Estimates, from a fitted model

For each compound: ML-estimated formation enthalpy [eV per atom]; ML-estimated average volume per atom [Å³]
UGa3N5: -0.83, 12.31
UAl2: -0.31, 19.94
Th4Sn3: -0.67, 29.5
Ba2UAl2Tl4: -0.32, 29.2
UCu8NiGeO10: -1.32, 12.18
SrPuO3: -3.45, 15.48
HgUO4: -2.34, 15.09
U2SO5: -3.02, 16.63
ThP5: -0.65, 20.6
Ag4Pu2S3O15: -1.74, 13.87
Sr2PuMoO6: -2.98, 14.18
Y2.86U0.14Al5O12: -3.67, 10.87
UNb6GeMo3O28: -2.54, 14.66
ZnPuS3: -1.54, 21.2
PuMo2O6 (#14): -2.56, 12.43
UNi: -0.20, 17.63
PuNiO3: -2.57, 11.52
U3Ge4Pt3: -0.78, 19.33
PuTe2: -1.22, 28.8
Ac6Ag4Sn2Te9Se6: -1.28, 30.2
ULaTaO7: -3.41, 14.36
Pu4Sn3 (#220): -0.65, 27.8
Ac2S3: -2.52, 27.3
Th3Au (Pnma): -0.38, 29.3